# Estimates from a network trained on simulations for real and hypothetical materials (not calculations)

CaBe4SnO7 (space group P63mc) by ML-DFT-r2SCAN → static dielectric constant ε$_{0}$ 11
ScNbS4 (space group P2/c) by ML-DFT-r2SCAN → ε$_{∞}$ 11
U(C$_{2}$O$_{4}$)$_{2}$·2H$_{2}$O (space group #15) by ML-r²SCAN, quasi-harmonic to first order → average linear CTE at room temperature (r2SCAN) 11 ×10⁻⁶ K⁻¹
ZrSn/Al$_{2}$O$_{3}$ by ML-DFT-r2SCAN (remark: a learned potential made the glass) → unrelaxed W$_{sep}$ 1.1 J/m²
GaPt$_{2}$W(11-1) surface (space group #1) by ML-DFT-r2SCAN → workfunction 4.9 eV
amorphous 47.7Al$_{2}$O$_{3}$–32.3TiO$_{2}$–13.8SiO$_{2}$–6.2Sc$_{2}$O$_{3}$ (mol%) by ML-DFT-r2SCAN (remark: a learned potential made the glass) → formation energy per atom (ΔE$_{f}$) -3.1 eV per atom
1L-α-In$_{2}$Se$_{3}$ (octahedral In down) on a Nb (110) electrode by ML-r²SCAN+rVV10 → unrelaxed work of adhesion 5.9 J/m²
CaY$_{2}$Ge$_{2}$(100) surface (space group #127) by ML-DFT-r2SCAN → workfunction 3.2 eV